Compound  Space group  System  Method  Remark  Result
cubic CaS (calcium sulphide)  Fm-3m  Ca vacancy migration, ion charge: 2, path: the easiest  ML-r²SCAN+rVV10 on a learned potential's paths  -  diffusion energy barrier 1.93 eV
triclinic Ca3CuB4IrO12  P-1  (100) facet, from the bulk band edges  ML-HSE  -  ionisation energy 6.27 eV
S in Ir at 700 K  -  -  ML-r²SCAN  -  Gibbs energy of GB segregation -1.84 eV
monoclinic MoLi4O5  Cc  at 300 K  ML-r²SCAN+U  -  κL (isotopically pure) 4.0 W/(m·K)
cubic Sn7V3  Im-3m  point defect Va_V⁰, V-rich  ML-r²SCAN  -  energy of formation 1.07 eV
Cmcm ZrGe2(021) on P63/mmc Er(10-11)  -  -  ML-r²SCAN+rVV10  this method failed a lab check  interfacial work of separation 3.07 J/m^2
monoclinic BaTe3O7  P21/c  -  ML-r²SCAN  -  electron band mass 2.59 m₀
junction between Zn0.125Cd0.875S and In0.5Ga0.5As0.5P0.5, pseudomorphic on InP(001)  -  -  ML-HSE06 with spin–orbit coupling  this method failed a lab check  barrier height for holes going from Zn0.125Cd0.875S to In0.5Ga0.5As0.5P0.5 -1.19 eV
orthorhombic BaSbTe3  P212121  point defect Va_Te, in the growth that favours it most  ML-r²SCAN+rVV10 with HSE06 band edges  further charges may be stable  formation energy (EF = Eg/2) 0.88 eV
tetragonal Ga8CuSc2  P4/mmm  (113) facet  ML-r²SCAN  -  work function 4.29 eV
rhombohedral ZrCaO  R3m  (40-41) facet  ML-r²SCAN  -  E_surf 1.07 J/m^2
WPd in contact with amorphous Al2O3, with 2 interfacial O atoms per nm²  -  -  ML-r²SCAN  a learned potential made the glass  unrelaxed work of separation 1.88 J/m^2